Values estimated by a neural network for possibly hypothetical materials:

When Sc9Si2O15(CH3)2(BO3) [P-3, no. 147] is calculated with ML-r2SCAN+U+rVV10, the estimated band gap is 3.5 eV.

When the (001) surface of Ir3Pt [I4/mcm] is calculated with ML-r2SCAN, the surface energy is 2.7 J/m².